Al (001) on a ZrO2 (111) (baddeleyite type) substrate was studied in ML-r2SCAN+rVV10 (remark: this method failed a lab check), where its work of separation W_sep equals 1.01 J/m^2.
Within ML-r2SCAN+rVV10, NiAl(110) on NaF(001) (rock salt structure) (remark: this method failed a lab check) is found to have a work of separation W_sep of 0.40 J/m^2.
Zn (0001) on a Co2Si-structured Ni2Si (101) substrate was studied in ML-r2SCAN+rVV10 (remark: this method failed a lab check), where its work of separation W_sep equals 2.37 J/m^2.
Within ML-r2SCAN+rVV10, Na (110) on a wurtzite-structured ZnO (10−10) substrate (remark: this method failed a lab check) is found to have a work of separation W_sep of 1.04 J/m^2.
Fe (110) on an Al-terminated aluminium diboride-structured AlB2 (10−14) substrate was studied in ML-r2SCAN+rVV10 (remark: this method failed a lab check), where its work of separation W_sep equals 3.53 J/m^2.
Within ML-r2SCAN+rVV10, Sb (0001) on a baryte-structured BaSO4 (001) substrate (remark: this method failed a lab check) is found to have a work of separation W_sep of 0.21 J/m^2.
Within ML-r2SCAN+rVV10, Re(0001) on O-ended PtCoO2(0001) (delafossite structure) (remark: this method failed a lab check) is found to have a work of separation W_sep of 3.94 J/m^2.
Within ML-r2SCAN+rVV10, NiAl(110) on MgAl2O4(001) (spinel structure) (remark: this method failed a lab check) is found to have a work of separation W_sep of 0.65 J/m^2.
Ru (0001) on a TiSi-terminated Mn5Si3-structured Ti5Si3 (0001) substrate was studied in ML-r2SCAN+rVV10 (remark: this method failed a lab check), where its work of separation W_sep equals 4.69 J/m^2.
Within ML-r2SCAN+rVV10, Li(110) on BN(0001) (layered boron nitride structure) (remark: this method failed a lab check) is found to have a work of separation W_sep of 0.26 J/m^2.
Ti (0001) on a FeB-structured TiSi (001) substrate was studied in ML-r2SCAN+rVV10 (remark: this method failed a lab check), where its work of separation W_sep equals 3.87 J/m^2.
Cu (111) on a Hf-terminated orthorhombic perovskite-structured SrHfO3 (010) substrate was studied in ML-r2SCAN+rVV10 (remark: this method failed a lab check), where its work of separation W_sep equals 1.17 J/m^2.
Na (110) on a β-NaFeO2-structured LiGaO2 (010) substrate was studied in ML-r2SCAN+rVV10 (remark: this method failed a lab check), where its work of separation W_sep equals 0.95 J/m^2.
Within ML-r2SCAN+rVV10, TiAl(101) on NaTaO3(120) (orthorhombic perovskite structure) (remark: this method failed a lab check) is found to have a work of separation W_sep of 1.51 J/m^2.
Within ML-r2SCAN+rVV10, CuPd (110) on a Si-terminated A15-structured Mo3Si (110) substrate (remark: this method failed a lab check) is found to have a work of separation W_sep of 3.62 J/m^2.
Au (001) on a rock salt-structured SrO (001) substrate was studied in ML-r2SCAN+rVV10 (remark: this method failed a lab check), where its work of separation W_sep equals 0.91 J/m^2.